# Machine-learning estimates (not calculations)

## trigonal Cr4Ga2O9(10-10) surface in P-3c1, from the bulk band edges
ML-DFT (r2SCAN) results
valence band maximum below the vacuum level: 5.98 eV

## hexagonal Ga3Mo2S7(0001) surface in P-6, from the bulk band edges
ML-hybrid DFT (HSE06) results
valence band maximum below the vacuum level: 5.62 eV